Estimated by a model fitted to DFT

According to surrogate r²SCAN+rVV10, TaNi3(001)/Ga2Te5(101) (remark: this method failed a lab check: work of separation) has a separation work of 2.64 J/m².

According to surrogate r²SCAN+rVV10, a TiN(001) coating on GaN(11−20) (wurtzite structure) (remark: this method failed its lab check) has an ideal work of separation (W_sep) of 1.19 J/m².

At the surrogate r²SCAN+rVV10 level, Im-3m W(100) on Pnnm OsAs2(101) (remark: this method failed a lab check: work of separation) shows a separation work of 4.45 J/m².

At the surrogate r²SCAN+rVV10 level, V3B4(001)/Ag2F(01-11) shows a separation work of 2.95 J/m².

According to surrogate r²SCAN+rVV10, V6Si5(011)/RuAl(111) has a separation work of 5.15 J/m².

At the surrogate r²SCAN+rVV10 level, HoAs(100)/TiN(100) shows a separation work of 1.26 J/m².

At the surrogate r²SCAN+rVV10 level, Fm-3m Co2MnGe(100) on Fm-3m CaSe(100) (remark: this method failed a lab check: work of separation) shows a separation work of 1.61 J/m².

At the surrogate r²SCAN+rVV10 level, a Ni(001) coating on ReB2(11−20) (rhenium diboride structure) (remark: this method has passed no lab check, and failed one on pairs that react) shows an ideal work of separation (W_sep) of 4.89 J/m².

At the surrogate r²SCAN+rVV10 level, Pbcn W2C(101) on P42/mnm RuO2(100) shows a separation work of 4.21 J/m².

According to surrogate r²SCAN+rVV10, WN(0001)/Ti5Si3(10-10) has a separation work of 5.79 J/m².

According to surrogate r²SCAN+rVV10, Sc3InN(110)/CoSi(110) has a separation work of 3.16 J/m².

At the surrogate r²SCAN+rVV10 level, P21/c SrBiO3(011) on R-3m B6As(0001) shows a separation work of 3.59 J/m².